## Ba0.5Pb0.5Hf0.75Ti0.25O3/KTa0.5Sb0.5O3 on LaScO3(001)
an ML model of a dielectric-dependent hybrid + SOC results
remark: this method failed a lab check
conduction band offset (KTa0.5Sb0.5O3 relative to Ba0.5Pb0.5Hf0.75Ti0.25O3): -0.06 eV

## amorphous Mg-Si-O-N (cation ratio Mg:Si = 58:42, N/(N+O) = 0.07)
an ML model of a learned potential results
specific mass: 2.75 g/cm³

## Na3InBi2 (I-42d, #122)
ML-r2SCAN+rVV10 results
enthalpy of formation: -0.38 eV atom⁻¹

## La2PdS3(100) surface (C2/c, #15), from the bulk band edges
ML-DFT-HSE06 results
E_vac − E_VBM: 4.83 eV